ML estimates for known or invented materials (not calculations).

## Hf2Ga3 on 3C-SiC(110)
ML-r²SCAN results
interfacial energy γ: 2.1 J m-2

## Rh$_2$P/N-terminated diamond(001) interface
ML-r²SCAN results
interfacial energy γ: 3.9 J m-2